Surrogate-model predictions for real and hypothetical materials (not calculations)

YAg6O8Cl (space group Fm-3m)
functional: ML-r2SCAN meta-GGA
bulk modulus: 123 GPa

SbO(PO₄) (space group P2₁2₁2₁), Al substitutional on Sb (Al(Sb))
functional: ML-DD-RSH-CAM
remark: further charges may be stable
transition level above valence band (0/-1): 3.06 eV